Estimates, from a fitted model

For each compound: ML-estimated formation enthalpy per atom [eV/atom]; ML-estimated rigidity modulus [GPa]; ML-estimated bulk modulus B [GPa]; ML-estimated volume per atom [Å^3]
BrHf: -1.18, 24, 44.0, 24
CuHo2O4: -3.04, 69, 149, 12.2
Fe0.94Cr0.06N0.91 (F-43m): -0.24, 67, 192, 10.0
Sc4O11 (P2_1/c): -2.57, 67, 139, 10.8
SmGaO3: -3.09, 90, 185, 11.3
Al2Si3: -0.01, 47, 86, 17.9
Ni5Ge2: -0.29, 63, 185, 11.7
Sn2GeH2S5: -0.34, 12, 18.3, 22
Zr5Cd3: -0.17, 41, 90, 22
La0.96Gd0.04H1.9: -0.71, 37, 64, 15.1
DyCd: -0.40, 28, 61, 26
NaSn2N3: -0.16, 70, 115, 13.6
NiMoH6: 0.13, 47, 75, 6.6
Tl2PtCl4: -0.93, 7.1, 15.2, 30
Ba3PdF8: -3.52, 20, 55, 18.4
tellurium(II) chloride (TeCl2): -0.51, 8, 14.9, 30
In4F4: -1.80, 13, 23.7, 20
Na2S4Se: -0.61, 9, 17.9, 24
Si2P2O: -1.02, 33, 45.9, 18.2
YbIO (R-3m): -2.76, 24, 41.6, 23
K3C2Cl9 (P-3m1): -1.20, 5.4, 11.3, 26
Sr4InAs7O19: -2.09, 27, 53, 15.3
Gd4Cr2O9: -3.36, 77, 155, 12.9
europium triiodide (EuI3): -1.50, 8, 17.0, 40
GdO2: -3.28, 65, 160, 13.2
Ga1.97Si0.03O3: -2.28, 80, 187, 10.5
CeIP: -1.56, 20, 28.5, 30
Ag2Se0.15S0.85: -0.12, 12, 61, 19.3
MnClF: -2.28, 21, 48.3, 17.7
Eu2Pb2O7: -2.19, 68, 160, 14.1
Rb3Mg2Sb7O18: -1.87, 38, 72, 15.1
SnP2: -0.13, 34, 52, 21